Machine-learning estimates, not calculations

Ti(0001) [P6_3/mmc] on LaSn3(111) [Pm-3m] by surrogate r²SCAN+rVV10 => work of separation (WoS) 2.76 J m-2